Estimates, from a fitted model

Columns: ML-estimated thermal conductivity [W/(m K)]; ML-estimated Debye temperature [K]
CsFeSi2O6 3.13 392
In0.28Ga0.72As 9.7 304
NbCoSe 3.38 312
NaCaF3 3.66 465
Y0.1Al0.9N 6.5 795
P3Se4Br 1.41 168
RbTaPd2 23.6 163
K4O5W 1.50 276
CuIn1.4Sn0.6Sb4 3.85 201
EuAsSe2O 1.40 215
NbAg3Se0.1O3.9 0.78 211
TiCoS 7.3 514
Fe1.003Tm0.02Sb 4.18 317
S4Tc2O15 3.89 251
orthorhombic RbSm(WO4)2 [#60] 2.24 295
C21.6Al2.4H12 4.72 279
TiGeO4 4.97 675
Al2Ge3Mg3O12 4.30 665
Li3SbSe4 2.07 206
TlCdSbTe4 0.414 134
Ba4ErB3O10 1.57 336
Mg0.2Zn0.8Se 4.39 266
Sn8Pd5 26.0 213
AuSbSeCl2 0.61 146